# Neural-network predictions for known or invented materials

At the ML-r2SCAN meta-GGA level, Nb₃V₈Sn (space group P3m1) shows a bulk modulus B of 186 GPa.
According to ML-r2SCAN meta-GGA, Sc₂Au₃Ni (space group P6₃/mmc) has a bulk modulus B of 134 GPa.
According to ML-r2SCAN meta-GGA, SrRu₂Te₅ (space group P1̄) has a bulk modulus B of 49 GPa.
According to ML-r2SCAN meta-GGA, La₂PdO₅ (space group I4/m) has a bulk modulus B of 129 GPa.
According to ML-r2SCAN meta-GGA, Na2HgSiS4 (space group I-4) has a bulk modulus B of 35 GPa.
At the ML-r2SCAN+rVV10 level, C4H10SrN2O5 (space group P-1) shows a bulk modulus B of 27 GPa.
According to ML-r2SCAN meta-GGA, Sc2HfPt9 (space group P4/mmm) has a bulk modulus B of 229 GPa.
According to ML-r2SCAN+rVV10, Na₈Sn₈Se₃₁ (space group P1) has a bulk modulus B of 21 GPa.
At the ML-r2SCAN meta-GGA level, Ca₃AgAu₄ (space group P4/mmm) shows a bulk modulus B of 64 GPa.
At the ML-r2SCAN meta-GGA level, Ba7NdNiIrO8 (space group C2/m) shows a bulk modulus B of 78 GPa.
At the ML-r2SCAN+rVV10 level, Zr3GaAu (space group Cmcm) shows a bulk modulus B of 127 GPa.
According to ML-r2SCAN meta-GGA, Ti₉Be₂Cd₆Si₃O₃₂ (space group P1̄) has a bulk modulus B of 154 GPa.
According to ML-r2SCAN+U, CuSeGe₂O₆ (space group C2) has a bulk modulus B of 53 GPa.
According to ML-r2SCAN meta-GGA, MgAl2SnP4 (space group C2/m) has a bulk modulus B of 73 GPa.
According to ML-r2SCAN meta-GGA, Zn₇SeO₆ (space group R3) has a bulk modulus B of 127 GPa.
According to ML-r2SCAN meta-GGA, Zr2TaW3 (space group P-3m1) has a bulk modulus B of 196 GPa.